## Li3AlCrO5 in R-3m
ML-HSE06 results
estimated electronic band gap: 2.2 eV

## SmIr2RuB2 in Cmmm, (100) surface
ML-r²SCAN results
workfunction: 4.1 eV